Values estimated by a neural network for real and hypothetical materials:

Mg2Gd2O5 in R-3m | ML-HSE06 hybrid DFT | high-frequency dielectric constant ε_∞: 3.63
amorphous Ga0.73Pd0.17Si0.1 | ML-r2SCAN meta-GGA (remark: a learned potential made the glass) | density ρ: 6.48 g/cm³
amorphous Te0.41S0.24Ge0.18Al0.17 | ML-r2SCAN meta-GGA (remark: a learned potential made the glass) | ε_s: 16.9
amorphous Ga0.71Ti0.29O1.65 | an ML model of a learned potential | density ρ: 4.34 g/cm³
BiBe3Sb in P-1 | ML-HSE06 hybrid DFT | estimated E_gap: 0.63 eV
Na3BaCO7P in P2_1/m | ML-r²SCAN+U and HSE06 | ε(0): 8.2
FeLiSeS in Pna2_1, lithium diffusion via vacancies, ion charge: 2, path: the easiest | ML-r²SCAN+rVV10 on a learned potential's paths | barrier height for migration: 0.50 eV
I solute in Ru at 650 K | ML-r2SCAN meta-GGA | Gibbs energy of GB segregation: -1.43 eV
amorphous Al68Si32 oxynitride with 17% N | ML-r2SCAN meta-GGA (remark: a learned potential made the glass) | formation energy: -2.68 eV/atom
Dy2Co2Hf in Immm | ML-r2SCAN meta-GGA | shear modulus: 30.5 GPa
Ni3OF5 in Amm2 | ML-HSE06 hybrid DFT | high-frequency dielectric constant ε_∞: 2.85
CaSi2 on CdZnTe2(110) | ML-r2SCAN meta-GGA | specific interfacial energy: -0.62 J m-2
Bi2WO6 (1-10) in P-1 | ML-r²SCAN+rVV10 | ionization potential (IP): 6.69 eV
TaSrO3 in Imma | ML-HSE06 hybrid DFT | estimated E_gap: 0.00 eV
PbGeO3 (110) in P4_1, from the bulk band edges | ML-r2SCAN meta-GGA | ionization potential (IP): 6.10 eV
Zr2NiO4 in P-1 | ML-r²SCAN+U | electron effective mass: 1.98 m_e
interface of Si0.1875Ge0.8125 with ZnS0.5Se0.25Te0.25 on a (001) Si0.875Ge0.125 substrate | ML-HSE06+SOC (remark: this method failed a lab check) | VBM of Si0.1875Ge0.8125 relative to ZnS0.5Se0.25Te0.25: 1.12 eV
Re2Li3CsO9 in P2_1/c | ML-r2SCAN meta-GGA | ε(0): 5.59
amorphous Ga0.8Ba0.2O1.4 on GaN | ML-r²SCAN with hybrid band edges (remark: a learned potential made the glass; this method failed a lab check) | CBM of Ga0.8Ba0.2O1.4 relative to GaN: 0.78 eV
Li in P6_3/mmc, neutral single vacancy, Li-rich limit | ML-r2SCAN meta-GGA | ΔE_f: 0.60 eV
Im-3m V(110) on Cmc2_1 SrBi2Ta2O9(100) | ML-r²SCAN+rVV10 with HSE06 band edges (remark: this method failed a lab check) | φ_Bn: 0.80 eV
amorphous SiO2/HfO2 interface modified by an oxide layer of 75 at.% Ho and 25 at.% Gd on a cation basis | ML-r2SCAN meta-GGA (remark: a learned potential made the glass; this method failed a lab check; the HfO2 is largely crystalline) | V_t shift: -0.367 V
ZrMnSi in I4/mmm, (001) surface | ML-r2SCAN meta-GGA | E_surf: 1.83 J m-2
amorphous Bi43Te38Ga19 oxide | ML-r²SCAN+rVV10 (remark: a learned potential made the glass) | formation energy: -1.37 eV/atom